{"formula": "InGa4CuBi2Te2", "sg": "#127", "case": "migration of the Ga vacancy, path: the easiest", "xc": "ML-r2SCAN+rVV10 on a learned potential's paths", "migration barrier [eV]": 0.76}
{"formula": "VCuSi2", "sg": "P4/nmm", "case": "Si migration by the vacancy mechanism, path: the easiest", "xc": "ML-r2SCAN on a learned potential's paths", "migration barrier [eV]": 0.69}
{"formula": "C8H8O5", "sg": "#2", "case": "migration of the O vacancy, ion charge: -2, path: the easiest", "xc": "ML-r2SCAN on a learned potential's paths", "migration barrier [eV]": 0.96}
{"formula": "Ba2GeO4", "sg": "#62", "case": "migration of the Ba vacancy, ion charge: 2, path: the easiest", "xc": "ML-r2SCAN on a learned potential's paths", "migration barrier [eV]": 1.40}
{"formula": "Sc2Se3", "sg": "#70", "case": "interstitial Sc (Sc_i) diffusion, ion charge: 3, path: the easiest", "xc": "ML-r2SCAN+rVV10 on a learned potential's paths", "migration barrier [eV]": 2.05}
{"formula": "MgCO3", "sg": "#148", "case": "migration of the Mg vacancy, ion charge: 2, path: the easiest", "xc": "ML-HSE06 on a learned potential's paths", "migration barrier [eV]": 1.44}
{"formula": "ZnHfO3", "sg": "#148", "case": "migration of the Zn vacancy, ion charge: 2, path: the easiest", "xc": "ML-r2SCAN on a learned potential's paths", "migration barrier [eV]": 0.97}
{"formula": "ScAlO3", "sg": "Pm-3m", "case": "Al migration by the vacancy mechanism, charge: 2, path: the easiest", "xc": "ML-r2SCAN on a learned potential's paths", "migration barrier [eV]": 1.82}
{"formula": "Ag3PSe4", "sg": "#8", "case": "migration of the Ag vacancy, ion charge: 1, path: the easiest", "xc": "ML-HSE06 on a learned potential's paths", "migration barrier [eV]": 0.27}
{"formula": "Ta2Au", "sg": "#31", "case": "interstitial Au (Au_i) diffusion, path: the easiest", "xc": "ML-r2SCAN on a learned potential's paths", "migration barrier [eV]": 0.38}
{"formula": "CdS", "sg": "Fm-3m", "case": "S migration by the vacancy mechanism, charge: -2, path: the easiest", "xc": "ML-r2SCAN on a learned potential's paths", "migration barrier [eV]": 1.11}
{"formula": "stronadelphite (Sr5(PO4)3F)", "case": "migration of the Sr vacancy, ion charge: 2, path: the easiest", "xc": "ML-r2SCAN on a learned potential's paths", "migration barrier [eV]": 1.75}